* LiZrPd6 (Fm-3m): ML-DFT (r2SCAN) cohesive energy (E_coh) 4.55 eV atom⁻¹